Machine-learning estimates, not calculations

1. wurtzite AlN, first-neighbour pair formed by substitutional Mn on the Al site and interstitial N: surrogate HSE06 binding energy (positive if they attract) (Fermi level at the conduction band's bottom) -0.81 eV
2. monoclinic HfO2, nearest-neighbor pair of a N_O substitution and lithium in place of one hafnium atom: ML-estimated HSE06 binding energy of the neutral pair 4.09 eV
3. α-Al2O3, Ca on the Al sublattice immediately neighbouring the As_Al substitutional defect: ML-HSE06 association energy for As_Al(-2) + Ca_Al(-1) → As_Al–Ca_Al(-3) -0.49 eV
4. hexagonal GaN, C on the N site next to W replacing a Ga atom: estimated HSE06 neutral-state association energy 3.16 eV
5. α-quartz SiO2, Si vacancy paired with one Y atom in place of a host Si atom at nearest-neighbour distance: surrogate HSE06 binding energy (positive if they attract) (Y_Si(+1) + v_Si(0) → Y_Si–v_Si(+1)) 4.04 eV
6. HfZrO4 in Pc, Fe_i interstitial beside scandium at a zirconium site, an ordered alloy: ML-HSE06 neutral-state association energy 3.32 eV
7. 4H-SiC, Si on the C sublattice directly beside substitutional Sb on the Si site: estimated HSE06 neutral binding energy 0.16 eV